Estimates from a network trained on simulations for real and hypothetical materials

Compound & Functional & Unrelaxed W$_{sep}$ [J m-2] \\
\hline
Rh(100) contact to ML TiS$_{3}$ & ML-r2SCAN+rVV10 & 3.23 \\